Machine-learning estimates, not calculations

Task: estimate the ML-r²SCAN+rVV10 result for P6_3/mmc Ti(0001) grown on P6_3/mmc La(0001).
Answer: W_sep 2.8 J/m²

Task: estimate the ML-r²SCAN+rVV10 result for Ti2N(110) (anti-rutile structure) covered by Zr(0001) (remark: this method has passed no lab check, and failed one on pairs that react).
Answer: W_sep 3.5 J/m²

Q: What does ML-r²SCAN+rVV10 give for Fm-3m ThSe(100) grown on Fm-3m TbTe(100)?
A: The W_sep is 1.2 J/m².

Q: What does ML-r²SCAN+rVV10 give for Im-3m W(110) grown on I4_1/a ZrGeO4(112) (remark: this method failed a lab check: work of separation)?
A: The W_sep is 2.7 J/m².